ML-r2SCAN with HSE06 band edges predicts that a Se dopant on an As site in SrGa2As2 in No. 10 (remark: further charges may be stable) has a (+/0) level relative to the valence band maximum of 0.80 eV. ML-r2SCAN+rVV10 gives a-TaZrOxNy (Ta:Zr = 90:10, O:N = 23:77) (remark: a learned potential made the glass) an energy of formation ΔEf of -1.75 eV/atom. ML-r2SCAN+rVV10 with HSE06 band edges predicts that ML h-BN/TiC (100) (remark: this method failed a lab check) has a Schottky barrier Φn of 3.08 eV. ML-DFT (r2SCAN) predicts that a (501)-oriented surface of Hf3SnO8 in No. 47 has a surface energy σ of 1.42 J/m². ML-DFT (r2SCAN) predicts that Fr4Cs2GdYF12 in No. 225 has an average electron effective mass of 0.45 m0. ML-HSE06 + SOC gives In0.5Ga0.5As0.9375Sb0.0625/AlAs0.5Sb0.5 on InP(001) (remark: this method failed a lab check) a valence band offset ΔEv (positive if lower in AlAs0.5Sb0.5) of 0.13 eV. ML-r2SCAN+rVV10 gives GaTa2Sb4 in No. 194 a G-modulus of 38.2 GPa. ML-DFT (r2SCAN) gives Hf4CuSi4 on Ga2AsSb(110) an interfacial energy per unit area (γ_int) of 0.83 J/m².